## hexagonal BN (0001)/wurtzite-kesterite Ag2ZnSiS4 (010) junction
ML-r²SCAN+rVV10 results
remark: this method failed a lab check
work of separation W_sep: 0.26 J/m²

## Li2Ni5MnO8 (P4_2/mmc, tetragonal)
ML-HSE06 results
predicted energy band gap: 2.25 eV

## interface of CdSe with Al0.875In0.125As, pseudomorphic on ZnTe(001)
ML-HSE06 + SOC results
remark: this method failed a lab check
ΔE_v (CdSe relative to In0.125Al0.875As): -0.65 eV

## LiY4AlO8 (Cmmm, orthorhombic)
ML-HSE06 results
predicted energy band gap: 4.62 eV

## K3Hf5AgO12 (P-3m1, trigonal)
ML-HSE06 results
predicted energy band gap: 4.55 eV

## Na4HgP2 (R-3m), (0001) surface, from the bulk band edges
ML-HSE06 results
IP: 3.51 eV

## RhIn on c-BN (001)
ML-r2SCAN results
interfacial energy γ: 4.84 J/m²

## KInAs (C2/m, monoclinic)
ML-r²SCAN+rVV10 results
hole effective mass m_h*: 0.70 m₀

## diantimony tritelluride (Sb2Te3) (R-3m, rhombohedral), V_Sb migration, ion charge: 3, path: the easiest
ML-r²SCAN+rVV10 on a learned potential's paths results
migration barrier E_m: 1.22 eV

## K2HfTeSe2(130) slab (Cmcm, orthorhombic)
ML-r2SCAN results
surface energy γ: 0.26 J/m²

## rhombohedral RbPrSe2 (10-14)/tetragonal Ba3SiO5 (001) junction
ML-r²SCAN+rVV10 results
remark: this method failed a lab check
work of separation W_sep: 0.78 J/m²

## InAsSn2Te6(11-1) slab (P1, triclinic)
ML-r²SCAN+rVV10 results
IP: 4.96 eV

## SrCd2O3 (Immm, orthorhombic)
ML-PBE0 results
high-frequency dielectric constant: 4.29

## largely disordered Al3Ru/a-ZrO2 interface
ML-r2SCAN results
remark: a learned potential made the glass
work per unit area to separate the interface without relaxation: 2.60 J/m²

## YPb2Ge (Cmcm, orthorhombic)
ML-r2SCAN results
plasma energy: 4.57 eV

## a-Si0.59La0.21B0.15Zr0.05O1.279N0.361
ML-r2SCAN results
remark: a learned potential made the glass
static relative permittivity ε_r: 9.7

## Pt7Cu on InGaAs2 (110)
ML-r2SCAN results
interfacial energy γ: -0.08 J/m²

## KCa(CO3)F (P-6m2)
ML-r²SCAN+rVV10 results
conduction-band effective mass: 0.66 m₀

## Ca3Mg3Au8 (Immm, orthorhombic)
ML-r2SCAN results
formation enthalpy: -0.67 eV atom⁻¹

## Ca4Sb2S (I4/mmm, tetragonal), S-on-Sb antisite defect
ML-HSE06 results
remark: further charges may be stable
(0/−1) defect level above the top of the valence band: 1.55 eV

## C9H13ICuBr2O3 (P21)
ML-r²SCAN+rVV10 results
conduction-band effective mass: 22.8 m₀

## IrGa on Ga2AsP (001)
ML-r2SCAN results
interfacial energy γ: 0.78 J/m²

## TiYB4(11-22) slab (P6/mmm, hexagonal)
an ML model of the study of adsorption in HSE06+D4 (starting from r²SCAN's structures) results
N* adsorption energy ΔE_ads (hybrid DFT, HSE06+D4): -1.99 eV

## Sr4Ni3Zn (Pmm2)
ML-r2SCAN results
formation enthalpy: -0.02 eV atom⁻¹

## Y2NiSc4O10 (P2_1/c, monoclinic)
ML-r²SCAN+U and HSE06 results
static dielectric constant ε_0: 21.0

## olivine-type dicalcium germanate
ML-r2SCAN results
average linear thermal expansivity at T = 300 K: 8.5 ppm/°C

## Ni2PtRhO8(10-1) slab (P2/m, monoclinic)
ML-r2SCAN results
surface energy γ: 1.06 J/m²

## LaY7O12 (C2/c), Zr on Y's site
ML-r²SCAN with HSE06 band edges results
remark: further charges may be stable
(0/−1) defect level above the top of the valence band: 5.25 eV

## CaMg8Ni4 (I4/mmm), (103) surface
ML-r2SCAN results
surface energy γ: 1.08 J/m²

## hexagonal AuSn (0001)/rhombohedral InGaZnO4 (11-20)
ML-r²SCAN+rVV10 with HSE06 band edges results
remark: this method failed a lab check
Schottky barrier Φ_n: 0.22 eV

## Cs2TlBr5 (Pnma, orthorhombic)
ML-r²SCAN+rVV10 results
hole effective mass m_h*: 3.6 m₀

## RaSr4Se5 (C2/m), at 300 K
ML-r²SCAN+rVV10 results
lattice thermal conductivity without isotope scattering: 5.0 W m⁻¹ K⁻¹